Crystal  Functional  Remark  Schottky barrier height for electrons [eV]
WSi₂(110)/MoSi₂N₄ monolayer contact  ML-r2SCAN+rVV10 with HSE06 band edges  this method failed a lab check  0.38
monolayer Bi2Te3 on Rh(111)  ML-r2SCAN+rVV10 with HSE06 band edges  this method failed a lab check  -0.59
1T-TaS₂/GeS monolayer contact  ML-r2SCAN+rVV10 with HSE06 band edges  this method failed a lab check  1.94
monolayer arsenene on Ga(010)  ML-r2SCAN+rVV10 with HSE06 band edges  this method failed a lab check  0.72
Ru(11-20)/WSi₂N₄ monolayer contact  ML-r2SCAN+rVV10 with HSE06 band edges  this method failed a lab check  0.57
CoSi₂(111)/PdSe₂ monolayer contact  ML-r2SCAN+rVV10 with HSE06 band edges  this method failed a lab check  1.02
As(0001)/GaTe monolayer contact  ML-r2SCAN+rVV10 with HSE06 band edges  this method failed a lab check  0.68
ZrSiTe/GeSe monolayer contact  ML-r2SCAN+rVV10 with HSE06 band edges  this method failed a lab check  1.57
ZrSiS/ZrS₃ monolayer contact  ML-r2SCAN+rVV10 with HSE06 band edges  this method failed a lab check  0.24
monolayer SnO on graphite  ML-r2SCAN+rVV10 with HSE06 band edges  this method failed a lab check  2.38
Re(0001)/HfSe₂ monolayer contact  ML-r2SCAN+rVV10 with HSE06 band edges  this method failed a lab check  0.21
Cu(111)/MoSe₂ monolayer contact  ML-r2SCAN+rVV10 with HSE06 band edges  this method failed a lab check  0.60
Ni(100)/MoSe₂ monolayer contact  ML-r2SCAN+rVV10 with HSE06 band edges  this method failed a lab check  0.83
monolayer TiS3 on Rh(111)  ML-r2SCAN+rVV10 with HSE06 band edges  this method failed a lab check  0.21
TaN(110)/MoSSe monolayer (S side down) contact  ML-r2SCAN+rVV10 with HSE06 band edges  this method failed a lab check  0.52
NbN(100)/PtS₂ monolayer contact  ML-r2SCAN+rVV10 with HSE06 band edges  this method failed a lab check  0.89
Nb(110)/ZrSe₂ monolayer contact  ML-r2SCAN+rVV10 with HSE06 band edges  this method failed a lab check  0.35
NiTe₂/MoS₂ monolayer contact  ML-r2SCAN+rVV10 with HSE06 band edges  this method failed a lab check  0.54
Ag(100)/Bi₂Te₃ monolayer contact  ML-r2SCAN+rVV10 with HSE06 band edges  this method failed a lab check  -0.81
monolayer GaTe on VTe2  ML-r2SCAN+rVV10 with HSE06 band edges  this method failed a lab check  1.21
PdBi₂/BiOI monolayer contact  ML-r2SCAN+rVV10 with HSE06 band edges  this method failed a lab check  -0.48
In(101)/InSe monolayer contact  ML-r2SCAN+rVV10 with HSE06 band edges  this method failed a lab check  0.11
monolayer PbI2 on RuO2(110)  ML-r2SCAN+rVV10 with HSE06 band edges  this method failed a lab check  1.17
VSe₂/PtSe₂ monolayer contact  ML-r2SCAN+rVV10 with HSE06 band edges  this method failed a lab check  1.00
CoSi₂(111)/α-In₂Se₃ monolayer (octahedral In down) contact  ML-r2SCAN+rVV10 with HSE06 band edges  this method failed a lab check  -0.38
TaSe₂/GaTe monolayer contact  ML-r2SCAN+rVV10 with HSE06 band edges  this method failed a lab check  1.66
Zn(0001)/WSi₂N₄ monolayer contact  ML-r2SCAN+rVV10 with HSE06 band edges  this method failed a lab check  0.96
PtTe/GaS monolayer contact  ML-r2SCAN+rVV10 with HSE06 band edges  this method failed a lab check  1.18
Pt(111)/phosphorene monolayer contact  ML-r2SCAN+rVV10 with HSE06 band edges  this method failed a lab check  0.37
MoSi₂(110)/α-In₂Se₃ monolayer (tetrahedral In down) contact  ML-r2SCAN+rVV10 with HSE06 band edges  this method failed a lab check  0.15
Ir(111)/SnSe₂ monolayer contact  ML-r2SCAN+rVV10 with HSE06 band edges  this method failed a lab check  0.11
Fe(100)/BiOI monolayer contact  ML-r2SCAN+rVV10 with HSE06 band edges  this method failed a lab check  -0.70